Output of a DFT surrogate for possibly hypothetical materials:

Calculations on amorphous Se₀.₆₁Te₀.₃₁Ge₀.₀₈ with ML-r²SCAN+rVV10 (remark: a learned potential made the glass) yield a formation energy of 0.03 eV/atom.
Calculations on amorphous Hf76Fe9Ti8Nb7 oxide with ML-r²SCAN+rVV10 (remark: a learned potential made the glass) yield a Young's modulus of 139 GPa.
Calculations on β-Al0.25In0.5Ga1.25O3/β-Al1.5In0.5O3 on β-Al0.75Ga1.25O3(001) with an ML model of a dielectric-dependent hybrid+SOC (remark: this method failed a lab check) yield a hole barrier from the first layer into the second of 0.47 eV.
Calculations on the TiAl(101)/CdF₂(111) (fluorite type) interface with ML-r²SCAN+rVV10 with HSE06 band edges yield an electron barrier of 0.10 eV.
With ML-r²SCAN, we obtain for BaGaN (C2/m) a formation energy of -0.65 eV/atom.
Calculations on Dy₂Nd₃Si₄ (Pnma) with ML-r²SCAN yield a plasma frequency of 1.56 eV.
With ML-HSE06, we obtain for Mg₃MoN₄ (P6₃mc) an estimated band gap of 4.16 eV.
With ML-r²SCAN, we obtain for the (0001) surface of BaZr3C2N2 (R-3m) a work function of 2.24 eV.